# Learned estimates of DFT results for known or invented materials (not simulated directly)

ML-r2SCAN run on HfOs contact to GaN (0001) finished: interfacial energy per unit area (γ_int) = 1.71 J/m²